K2Cr2Se7 (001) (space group C2/c, no. 15)
functional: ML-DFT-r2SCAN
surface formation energy: 0.13 J/m^2

Ni (space group I41/amd), dilute Ir solute
functional: ML-DFT-r2SCAN
solution energy relative to the elemental solute: 0.17 eV

Si0.79Nb0.12Lu0.09O1.25N0.51 glass
functional: ML-r²SCAN+rVV10
remark: a learned potential made the glass
Young's modulus of elasticity: 110 GPa

Ba4Al2Sn5 (space group P2/m)
functional: ML-DFT-r2SCAN
plasma frequency: 2.56 eV

MgMnAs3Au3 (space group Cmcm)
functional: ML-DFT-r2SCAN
shear modulus: 22.6 GPa

YSeCl (space group Immm, no. 71)
functional: ML-vdW-DF3-opt2
formation energy per atom: -2.18 eV atom⁻¹

KTeO2 (space group C2/c, no. 15)
functional: ML-DFT-r2SCAN
hole mass: 1.60 m0

Rb2LiAsSe4 (space group I-4), (100) surface
functional: ML-DFT-r2SCAN
ionization potential: 5.58 eV

Na3Sc2V3O12 (space group Ia-3d), Sc vacancy
functional: ML-r²SCAN with HSE06 band edges
remark: further charges may be stable
(0/+1) charge transition level above the VBM: 1.39 eV

Hf5N4 (space group R-3m, no. 166)
functional: ML-r²SCAN, quasi-harmonic to first order
direction-averaged linear expansion coefficient αL(300 K) computed with the r2SCAN functional: 6.2 ppm/°C

Au2Al5 (space group P-6m2, no. 187)
functional: ML-DFT-r2SCAN
estimated band gap Eg: 0.00 eV

Ra4Te3Se (space group Cmmm, no. 65)
functional: ML-r²SCAN+rVV10
formation energy per atom: -2.06 eV atom⁻¹

Nb(110)/1L h-BN junction
functional: ML-r²SCAN+rVV10
energy per unit area to separate the interface into unrelaxed slabs: 1.01 J/m^2

Cs2Fr4CdP2Te (space group R-3m)
functional: ML-DFT-r2SCAN
formation energy per atom: -0.63 eV atom⁻¹

AsPF6 (space group Pm)
functional: ML-r²SCAN+rVV10
shear modulus: 5.5 GPa

SrBaTaVO6 (space group P1, no. 1)
functional: ML-r²SCAN+U
hole mass: 6.2 m0

Y3SnN4H (213) (space group I4/mcm, no. 140)
functional: ML-DFT-r2SCAN
surface formation energy: 1.23 J/m^2

Ca in Cu at 700 K
functional: ML-DFT-r2SCAN
free energy of grain boundary segregation: -1.35 eV

Al55Se30Ge15 glass
functional: ML-r²SCAN with HSE06's shift
remark: a learned potential made the glass; this method failed a lab check
estimated Eg (Tauc): 1.65 eV

In0.625Al0.375As0.75P0.25/InAs0.75Sb0.25 on InP(001)
functional: ML-HSE06 + spin-orbit coupling
remark: this method failed a lab check
electron barrier from In0.625Al0.375As0.75P0.25 into InAs0.75Sb0.25: -0.55 eV

I4_1/amd MoB(001) on an I4_1/amd In2S3(001) substrate
functional: ML-r²SCAN+rVV10 with HSE06 band edges
remark: this method failed a lab check
Schottky barrier Φn: -0.02 eV

TiCo4Ga5 (space group P4/mmm, no. 123)
functional: ML-DFT-r2SCAN
formation energy per atom: -0.25 eV atom⁻¹

MgNiGe (110) (space group C2/m, no. 12)
functional: ML-RPBE
adsorption energy of atomic carbon at the GGA-RPBE level: 3.00 eV

Ta3Tl on amorphous ZrO2
functional: ML-DFT-r2SCAN
remark: a learned potential made the glass
work per unit area to separate the interface without relaxation: 1.52 J/m^2

Al3Zn3TeAs3S2 (space group I2_12_12_1, no. 24)
functional: ML-DFT-HSE06
estimated band gap Eg: 2.18 eV

BeSc2GeS6 (space group P2_1/c, no. 14)
functional: ML-DFT-r2SCAN
formation energy per atom: -1.38 eV atom⁻¹

AgSbClF3 (space group I-42m, no. 121)
functional: ML-DFT-HSE06
ion-clamped dielectric constant: 3.19

Sm2Pd3N5 (space group Ibam)
functional: ML-DFT-r2SCAN
electron-phonon resistivity at 300 K: 101 μΩ-cm

Tm3Ru (100) (space group Pnma, no. 62)
functional: ML-DFT-r2SCAN
work function: 2.85 eV

Sn(100)/1L WSSe (Se side down) junction
functional: ML-r²SCAN+rVV10
energy per unit area to separate the interface into unrelaxed slabs: 0.39 J/m^2

Al2O3-SiO2-Sc2O3 glass (34.7 mol% SiO2 and 15.7 mol% Sc2O3, balance Al2O3)
functional: an ML model of a learned potential
mass density: 2.92 g/cm³

Hg2SnGeAs4 (space group C2, no. 5)
functional: ML-DFT-HSE06
estimated band gap Eg: 0.00 eV